# Learned estimates of DFT results (not first-principles results)

Calculations on monoclinic bismuth trisulfide(100) surface (space group C2/m, monoclinic) (from the bulk band edges) with ML-r²SCAN+rVV10 yield an IP of 5.80 eV. With ML-r²SCAN+rVV10, we obtain for monoclinic lithium cyanate(10-1) surface (space group P21/m, monoclinic) (from the bulk band edges) an IP of 6.51 eV. With ML-HSE06, we obtain for the (0001) surface of Nb3Br8 (space group P-3m1) (from the bulk band edges) an IP of 5.07 eV. Calculations on monoclinic Sc3O5(102) surface (space group P21/c, monoclinic) (from the bulk band edges) with ML-r²SCAN yield an IP of 6.38 eV. With ML-r²SCAN, we obtain for triclinic ZrGa2Ge2WO12(011) surface (space group P-1, triclinic) (from the bulk band edges) an IP of 8.21 eV. With ML-r²SCAN, we obtain for orthorhombic SrBaGe(101) surface (space group Pnma, orthorhombic) (from the bulk band edges) an IP of 2.43 eV. Calculations on tetragonal GaZn2CuTe4(101) surface (space group I-42m, tetragonal) (from the bulk band edges) with ML-HSE06 yield an IP of 5.37 eV. Calculations on monoclinic Sr2O4(11-1) surface (space group C2/m, monoclinic) (from the bulk band edges) with ML-r²SCAN yield an IP of 4.50 eV. Calculations on the (011) surface of NaLi2AlO3 (space group Pnma) (from the bulk band edges) with ML-r²SCAN yield an IP of 4.76 eV. Calculations on tetragonal zinc selenate(130) surface (space group I41/a, tetragonal) (from the bulk band edges) with ML-HSE06 yield an IP of 9.69 eV. With ML-HSE06, we obtain for orthorhombic Nb2MgSe4(100) surface (space group Pnnm, orthorhombic) (from the bulk band edges) an IP of 3.65 eV. Calculations on monoclinic Ru2MgSr6O12(20-1) surface (space group C2/m, monoclinic) (from the bulk band edges) with ML-HSE06 yield an IP of 4.44 eV.